Approximate values: calculated results with some random noise added.

Approximate HSE06 interfacial segregation energy relative to bulk Al$_{0.25}$Ga$_{0.75}$As for substitutional Zn on the Al or Ga site at the Al$_{0.25}$Ga$_{0.75}$As/GaAs(001) heterointerface (1.56×10¹⁴ per cm²): -0.1 eV.
Here the interfacial segregation energy relative to bulk In$_{0.5}$Ga$_{0.5}$P for substitutional Sn on the Ga or In site at the In$_{0.5}$Ga$_{0.5}$P/GaAs(001) heterointerface (1.56×10¹⁴ per cm²) is given by approximate r2SCAN as -0.13 eV.
Property: segregation energy from bulk Si; system: substitutional Mg on the Si site at the GaP/Si(001) interface (1.69×10¹⁴ per cm²); approximate HSE06 value: about -1.61 eV.
The segregation energy from bulk Ge for Li_i at the Ge/Si(110) heterointerface (0.8×10¹⁴ per cm²), according to approximate r2SCAN, is 0.0 eV.
In approximate HSE06, the interfacial segregation energy relative to bulk Si$_{0.5}$Ge$_{0.5}$ associated with substitutional Tl on Ge or Si sites at the Si$_{0.5}$Ge$_{0.5}$/Ge(001) interface (1.55×10¹⁴ per cm²) (remark: the alloy is an ordered stand-in) is -0.21 eV.
The approximate HSE06 prediction for the interfacial segregation energy relative to bulk InP of substitutional Mn on the Ga or In site at the In$_{0.5}$Ga$_{0.5}$As/InP(001) heterointerface (1.43×10¹⁴ per cm²) is about -0.09 eV.
If approximate HSE06 is used for the Si$_{0.75}$Ge$_{0.25}$/Si(110) interface containing Br interstitials (1.19×10¹⁴ per cm²) (remark: another sort of site lies lower; the alloy is an ordered stand-in), the resulting interfacial segregation energy relative to bulk Si$_{0.75}$Ge$_{0.25}$ is -0.10 eV.
Based on approximate r2SCAN, the interfacial segregation energy relative to bulk Al$_{0.25}$Ga$_{0.75}$N for substitutional B on the Al or Ga site at the Al$_{0.25}$Ga$_{0.75}$N/GaN(0001) heterointerface (2.85×10¹⁴ per cm²) is estimated at 0.08 eV.
The approximate r2SCAN prediction for the segregation energy from bulk Si of Pb in place of Ge or Si at the interface of Ge on Si(110) (0.8×10¹⁴ per cm²) is about 0.0 eV.
For As substituting for P at the In$_{0.5}$Al$_{0.5}$P/In$_{0.5}$Ga$_{0.5}$P(001) heterointerface (1.55×10¹⁴ per cm²), we find the approximate HSE06 interfacial segregation energy relative to bulk In$_{0.5}$Ga$_{0.5}$P to be about -0.05 eV.
In the approximate HSE06 description of the Si$_{0.75}$Ge$_{0.25}$/Si(001) interface containing Br interstitials (1.69×10¹⁴ per cm²) (remark: the alloy is an ordered stand-in), the segregation energy from bulk Si is -0.19 eV.
Evaluating the segregation energy from bulk Ge for Cl_i at the Ge/Si(111) heterointerface (1.95×10¹⁴ per cm²) (remark: another sort of site lies lower) with approximate HSE06 gives about -0.01 eV.
Estimated interfacial segregation energy relative to bulk Al$_{0.25}$Ga$_{0.75}$N for substitutional Sn on the Al or Ga site at the Al$_{0.25}$Ga$_{0.75}$N/GaN(0001) heterointerface (0.95×10¹⁴ per cm²) (approximate r2SCAN): about -0.09 eV.
At the approximate r2SCAN level, the interfacial segregation energy relative to bulk In$_{0.5}$Al$_{0.5}$As for substitutional Si on the Al or In site at the In$_{0.5}$Al$_{0.5}$As/InP(001) heterointerface (1.43×10¹⁴ per cm²) is about -0.18 eV.
